# ML estimates for known or invented materials (not calculations)

We ran ML-r2SCAN+rVV10 on triclinic C6H8FeN4Se3 in P-1 and found that its hole density-of-states effective mass is 12 m₀.
When Pnma YAlO3(100) on P21/c TaON(100) is calculated with ML-r2SCAN+rVV10, the interfacial dipole is -1.3 eV.
When tetragonal BaVO4 (barium vanadium oxide) in I41md is calculated with ML-r2SCAN and HSE06, the largest effective transverse piezoelectric coefficient of a clamped film is 0.5 C/m2.
We ran ML-r2SCAN meta-GGA on trigonal Ti-Al-Ag compound Ti8Al7Ag in P3 and found that its mean vibrational frequency is 233 cm-1.
We ran ML-r2SCAN+U shifted to the HSE06 gap on monoclinic SrFeCoRuO6 in Pc and found that its direct contribution to the absorption coefficient at 589 nm is 0 per μm.
When trigonal ZnHgSeS in P3m1 (for T = 300 K) is calculated with ML-r2SCAN+rVV10, the percent of lattice heat conduction due to interband phonon tunneling is 6.
When orthorhombic K4NaAlP2 (potassium sodium aluminum phosphide) in Ibam is calculated with ML-r2SCAN meta-GGA, the cohesive energy E_c is 2.3 eV atom⁻¹.
When tetragonal Sr3CaOF6 in P-421c is calculated with ML-r2SCAN shifted to the HSE06 gap, the optical birefringence (λ → ∞) is 0.006.
We ran ML-r2SCAN+rVV10 with HSE06 band edges on hexagonal GaN(10-10) grown on rhombohedral KNdS2(10-14), fit 2 (remark: 4f levels left out) and found that its barrier height for electrons going from KNdS2 to GaN is 0.1 eV.
We ran ML-r2SCAN meta-GGA on orthorhombic Pd6GeAl5 in Immm and found that its total solar absorptance of an opaque surface is 29 %.
We ran ML-r2SCAN+rVV10 on monoclinic HRhSb in P21/c and found that its atomisation energy per atom including spin-orbit effects is 3.8 eV atom⁻¹.
We ran ML-r2SCAN meta-GGA on orthorhombic NaY2Te3 (sodium yttrium telluride) in Immm and found that its elastic modulus is 68 GPa.